Estimated by a model fitted to DFT

Q: What does ML-estimated r²SCAN+rVV10 give for hexagonal Hf5Si3(10-10) grown on rhombohedral MoS2(0001) (remark: this method failed a lab check: work of separation)?
A: The work of separation (WoS) is 1.99 J m⁻².